Estimates from a network trained on simulations (not first-principles results).

Task: estimate the ML-r²SCAN+rVV10 with HSE06 band edges result for R-3c InF3(0001) on P42/mnm TiO2(101), fit 2.
Answer: valence band lineup (InF₃ measured from TiO₂) -3.10 eV